This document contains no calculations or measurements, only machine-learned estimates of what each named method would give. Some random noise has been added.

The dopant segregation energy (positive if the dopant prefers the semiconductor interior to every interface site) for substitutional Mg on the Ge site at the boundary between Ge(111) and a film of Os (remark: an idealized interface), according to ML-r2SCAN, is about -1.8 eV.
Modelling the Zn interstitial located at the Ge(001)/amorphous La2O3 boundary (remark: an idealized interface; a learned potential made the glass) with ML-r2SCAN, one finds that the interfacial dopant segregation energy is -2.3 eV.
We report the ML-r2SCAN relaxed work of adhesion for an overlayer of Ag(111) on TiN(110) (rock salt structure) with 7.3 atoms of N per square nanometre at the buried interface (remark: not checked against measurements) as 1.05 J/m2.
For one Cr atom in place of a host Sn atom as a nearest neighbour of a single Li interstitial in litharge-type SnO (remark: all defects neutral), the binding energy at the ML-HSE06 level of theory is about 0.71 eV.
The pair binding energy obtained with ML-HSE06 for ZrSiO4 (I41/amd) containing one Au atom in place of a host Si atom and Au on the Si sublattice as nearest neighbours (remark: all defects neutral) is 1.61 eV.
In the case of the W(110)/N-ended TaN(10-12) (tungsten carbide structure) stack with 10.5 P atoms per square nanometre between the layers (remark: this method has passed no lab check, and failed one on pairs that react), the relaxed separation work (lower of the values for leaving the impurity on the film or on the substrate) from ML-r2SCAN+rVV10 is 1.7 J/m2.
